Compound & Method & Remark & ΔE$_f$ [eV/atom] \\
\hline
Ge–As–Sb–Te glass (14 at.% Ge, 23 at.% As, 20 at.% Sb and 43 at.% Te) & ML-r2SCAN+D3 & a learned potential made the glass & 0.1 \\